Output of a DFT surrogate:

Al0.8125In0.1875N/Ga0.4375Al0.5625N heterostructure on GaN(0001) by ML-HSE06 + spin-orbit coupling (remark: this method failed a lab check) → band offset CBM(Al0.5625Ga0.4375N) − CBM(In0.1875Al0.8125N) 0.35 eV
In(101) on V-ended V2AlC(0001) (211 MAX structure) by ML-r2SCAN+rVV10 (remark: this method failed a lab check) → ideal work of separation 3.14 J m⁻²
Cs4Cu2HgO4 (C2/m, monoclinic), neutral vacant O site (Va_O), O-rich conditions by ML-r2SCAN → formation energy 2.97 eV
In0.25Ga0.75As0.5625P0.4375/In0.125Al0.875As on GaAs(001) by ML-HSE06 + spin-orbit coupling (remark: this method failed a lab check) → band offset VBM(In0.25Ga0.75As0.5625P0.4375) − VBM(In0.125Al0.875As) 0.27 eV